Estimates for ideal, clean interfaces

Compound, Functional, Remark, Work of separation W_sep [J m⁻²]
Y(0001) on Na2O(110) (antifluorite structure), ML-r2SCAN+rVV10, this method failed a lab check: a work of adhesion's change between two substrates, 1.54
rutile ruthenium dioxide (100)/monoclinic Pd7Se2(001) interface, ML-r2SCAN+rVV10, -, 1.33
P4/mmm CoPt(001) on Cmcm InPO4(010), ML-r2SCAN+rVV10, this method failed a lab check: work of separation, 1.49
delafossite PtCoO2(01-12)/tetragonal tin(110) interface, ML-r2SCAN+rVV10, -, 1.68
cubic copper(I) chloride (110)/tetragonal Ga2AsP(112) [zincblende (110)] interface, ML-r2SCAN+rVV10, -, 1.06
orthorhombic strontium zirconate (010)/tetragonal barium peroxide (001) interface, ML-r2SCAN+rVV10, -, 0.78
tetragonal tantalum arsenide (103)/cubic V3Ge(100) interface, ML-r2SCAN+rVV10, -, 3
hexagonal Hf5Si3(10-10)/pyrochlore lanthanum zirconate (110) interface, ML-r2SCAN+rVV10, this method failed a lab check: work of separation, 1.48
trigonal GST(0001)/hexagonal thallium indium disulfide (0001) interface, ML-r2SCAN+rVV10, -, 0.25
hexagonal Nb3Te4(10-10)/tetragonal barium molybdate (101) interface, ML-r2SCAN+rVV10, this method failed a lab check: work of separation, 0.94
Fm-3m GdSb(100) on Fm-3m Ni(111), ML-r2SCAN+rVV10, -, 2.59
NiAs-type rhodium monotelluride (10-10)/orthorhombic lanthanum chromite (100) interface, ML-r2SCAN+rVV10, this method failed a lab check: work of separation, 0.57
tin(100)/SrVO3(110) (cubic perovskite type) interface, ML-r2SCAN+rVV10, "this method has passed no lab check, and failed one on pairs that react", 0.62
β-In2S3(001)/cubic zinc sulfide (100) interface, ML-r2SCAN+rVV10, -, 0.92
tetragonal zirconium dihydride (101)/tetragonal barium titanate (110) interface, ML-r2SCAN+rVV10, this method failed a lab check: work of separation, 1.45
L12 NbIr3(100)/L10 NbIr(110) interface, ML-r2SCAN+rVV10, -, 7.26